Formula & Symmetry & Functional & Remark & Result \\
\hline
In0.75Ga0.25As0.75Sb0.25/InAs0.125P0.5625Sb0.3125 interface (substrate: GaAs0.3125Sb0.6875(001)) & - & ML-HSE06 + SOC & this method failed a lab check & electron barrier from the first layer into the second 0.24 eV \\
strontium hexafluorosilicate & Cm, No. 8 & ML-r2SCAN & - & formation energy -3.76 eV/atom \\